scheelite CaWO4
functional: ML-r²SCAN
mh*: 3.5 m₀

MgAl2Se4 (#121)
functional: ML-r2SCAN and r2SCAN+rVV10
ε_inf: 5.07